Properties predicted by machine learning for known or invented materials (not simulated directly):

ML-r2SCAN+rVV10 predicts that RuAl(110)/FeSi-structured RhSi(110) (remark: this method failed a lab check) has a work of separation of 3.63 J/m².
ML-r2SCAN+rVV10 predicts that CuPd(110)/rock salt-structured CaO(110) (remark: this method failed a lab check) has a work of separation of 1.70 J/m².